Surrogate-model predictions

The Al vacancy beside Mo substituting for Al in wurtzite AlN was studied in ML-estimated HSE06, where its binding energy associated with Mo_Al(+1) + v_Al(0) → Mo_Al–v_Al(+1) equals 2.17 eV. The nearest-neighbour pair of Lu on the Mo sublattice and substitutional Re on the Mo site in 2H-MoS2 in P63/mmc was studied in ML-predicted HSE06, where its binding energy (positive if they attract) (Lu_Mo(-1) + Re_Mo(+1) → Lu_Mo–Re_Mo(0)) equals 0.43 eV. An extra Li atom between lattice sites and one H atom in an interstitial position on neighbouring sites in monoclinic HfO2 in P21/c was studied in surrogate HSE06, where its binding energy (positive if they attract) (H_i(-1) + Li_i(+1) → H_i–Li_i(0)) equals 0.6 eV. Ga on La's site next to interstitial H in hexagonal La2O3 was studied in ML-estimated HSE06, where its pair binding energy (Ga_La(0) + H_i(-1) → Ga_La–H_i(-1)) equals 0.57 eV. The Nb_In-Ni_i complex in zinc-blende InP in F-43m was studied in ML-estimated HSE06, where its charge-conserving binding energy for Nb_In(0) + Ni_i(0) → Nb_In–Ni_i(0) equals 0.27 eV. A single O interstitial next to the P_O substitutional defect in α-Al2O3 was studied in ML-HSE06, where its binding energy (positive if they attract) (P_O(-1) + O_i(0) → P_O–O_i(-1)) equals 1.81 eV. A Cl_i interstitial paired with a Mn interstitial in wurtzite GaN was studied in estimated HSE06, where its neutral complex dissociation energy equals 1.08 eV. Within ML-estimated HSE06, W on Ti's site next to interstitial Ni in rutile TiO2 is found to have a stabilization energy of the pair in W_Ti(+2) + Ni_i(+2) → W_Ti–Ni_i(+4) of -0.08 eV. Within ML-predicted HSE06, the Hf_Zn-Li_Zn pair in wurtzite ZnO in P63mc is found to have a neutral-state association energy of 3.51 eV. Within ML-HSE06, one Al atom in place of a host Zn atom directly beside the Mg_Ga substitutional defect in InGaZnO4 in P2/m (an ordered alloy) is found to have a binding energy (positive if they attract) (Fermi level at the conduction band's bottom) of 0.41 eV. A nearest-neighbor pair of hafnium replacing a boron atom and substitutional silver on the boron sublattice in cubic BN was studied in ML-estimated HSE06, where its fixed-charge binding energy (q = -1) equals 1.7 eV. Si in place of one O atom beside a Cl atom occupying an O site in monoclinic ZrO2 was studied in ML-predicted HSE06, where its neutral-state association energy equals 2.25 eV. Within ML-HSE06, the 1NN complex of the P_Al substitutional defect with an interstitial N atom in rhombohedral perovskite LaAlO3 is found to have an energy gain upon P_Al(+2) + N_i(+2) → P_Al–N_i(+4) of -0.33 eV. The Ag_Cd-As_Te complex in zinc-blende CdTe in F-43m was studied in surrogate HSE06, where its binding energy associated with Ag_Cd(0) + As_Te(-1) → Ag_Cd–As_Te(-1) equals 0.18 eV. Substitutional B on the C sublattice next to a Se atom occupying a C site in C in Fd-3m was studied in ML-predicted HSE06, where its binding energy (positive if they attract) (between neutral defects) equals 5.11 eV. C on Be's site next to a vacancy of Be in wurtzite BeO was studied in ML-estimated HSE06, where its binding energy of the -2 complex equals 0.6 eV.